# A fitted model's guesses for known or invented materials

Within ML-DFT-HSE06, C5H6ClCrNO3 in #9 is found to have a predicted bandgap of 4.27 eV.
Within ML-DFT-HSE06, SrSiF6 in R-3 is found to have a predicted bandgap of 9.93 eV.
Within ML-G0W0 from HSE06 with spin-orbit coupling, Al8Be3Tb2C9 in #1 (remark: 4f levels left out) is found to have a predicted bandgap of 0.89 eV.
Cd2Si6Ni3HgP12 in #107 was studied in ML-G0W0 with spin-orbit coupling, where its predicted bandgap equals 0.60 eV.
Within ML-DD-r2SCANH with spin-orbit coupling, Na5H7S4O18 in #2 is found to have a predicted bandgap of 10.57 eV.
Within ML-DFT-HSE06, CrTi17LaTeS2O32 in #12 is found to have a predicted bandgap of 1.04 eV.
Within ML-DFT-HSE06, Nb3Se4 in #12 is found to have a predicted bandgap of 0.00 eV.
Within ML-DFT-HSE06, CsSi13C12H9 in #1 is found to have a predicted bandgap of 3.79 eV.
Rb3Y2N9H18 in #167 was studied in ML-DFT-HSE06, where its predicted bandgap equals 4.05 eV.
Within ML-HSE06+D3, AlSnMgAgTe4 in #82 is found to have a predicted bandgap of 1.16 eV.
TiNb4W2Zn in P4mm was studied in ML-DFT-HSE06, where its predicted bandgap equals 0.00 eV.
Within ML-DFT-HSE06, AlBa3NaS6 in #124 is found to have a predicted bandgap of 2.41 eV.
AlCuSi2Ge4 in #121 was studied in ML-HSE06+D3, where its predicted bandgap equals 0.68 eV.
Within ML-DFT-HSE06, ordered GaAs0.6P0.4 in #36 is found to have a predicted bandgap of 1.85 eV.
Within ML-GW (G0W0 from r2SCAN), HfTeS in P3m1 is found to have a predicted bandgap of 0.79 eV.
Within ML-DFT-HSE06, PdAs2O6 in #53 is found to have a predicted bandgap of 3.73 eV.
Within ML-DFT-HSE06, Mg3(AlO3)(CO3)(OH) in Cm is found to have a predicted bandgap of 6.28 eV.
Within an ML model of an optimally tuned hybrid with spin-orbit coupling, BaBiO2 in #130 is found to have a predicted bandgap of 0.71 eV.
Within ML-DFT-HSE06, ScAu5Ge in P4/mmm is found to have a predicted bandgap of 0.00 eV.
Ti2Sr2BaO7 in #5 was studied in ML-DFT-HSE06, where its predicted bandgap equals 3.48 eV.
Within ML-DFT-HSE06, MnCl3F4 in P-1 is found to have a predicted bandgap of 0.61 eV.
Within ML-G0W0 with spin-orbit coupling, Ag2Tm2Dy2Se4S3 in #15 (remark: 4f levels left out) is found to have a predicted bandgap of 2.61 eV.
Ca5Ge3F in #140 was studied in ML-DFT-HSE06, where its predicted bandgap equals 0.00 eV.
Ge13H21NO2 in #2 was studied in ML-DFT-HSE06, where its predicted bandgap equals 3.04 eV.
Within ML-DFT-HSE06, double perovskite TiNiLa2O6 is found to have a predicted bandgap of 4.50 eV.
Ir2HfPbO6 in #176 was studied in ML-DFT-HSE06, where its predicted bandgap equals 2.17 eV.
Within ML-DFT-HSE06, CrY15Al16O48 in #1 is found to have a predicted bandgap of 5.24 eV.
Bi2In2ZrThTe8 in #2 was studied in ML-GW (G0W0 from r2SCAN), where its predicted bandgap equals 0.97 eV.
Within ML-DFT-HSE06, RhB26N27 in #8 is found to have a predicted bandgap of 2.85 eV.
NiGe64 in #38 was studied in ML-DFT-HSE06, where its predicted bandgap equals 0.46 eV.
TiHfCrO7 in #57 was studied in an ML model of an optimally tuned hybrid with spin-orbit coupling, where its predicted bandgap equals 3.78 eV.
Within an ML model of an optimally tuned hybrid, AlC2P in #122 is found to have a predicted bandgap of 2.58 eV.